ML-r2SCAN gives LiBe₄H₂₇B₆ (No. 81) a me* of 1.5 m_e.
ML-HSE06 predicts that N_S in lead disulfide (No. 43) (remark: further charges may be stable) has an acceptor ionization energy (1−/0) of 0.5 eV.
ML-r2SCAN gives Rh₃In₂Ti₂Zr₂ (No. 129) a Drude plasma energy ħΩ_p of 2.7 eV.
an ML model of a dielectric-dependent hybrid + spin-orbit coupling gives BaHf0.5Ti0.5O3/La0.5Bi0.5GaO3 on KTaO3(001) (remark: this method failed a lab check) a valence band offset (BaHf₀.₅Ti₀.₅O₃ relative to La₀.₅Bi₀.₅GaO₃) of -0.8 eV.
ML-r2SCAN gives Pt3In on CdSe(0001) an interface energy of 0.7 J/m2.
ML-r2SCAN gives Pt₆Tc₂Nb₂₁Be₁₇ (No. 166) a bulk modulus B0 of 189 GPa.
ML-r²SCAN+rVV10 gives NiAl(110) on Ta2O5(111) (B-type pentoxide structure) (remark: this method failed a lab check) an interfacial work of separation of 0.9 J/m2.
ML-r2SCAN gives RhTcHf₂ (No. 225) a predicted energy band gap of 0.0 eV.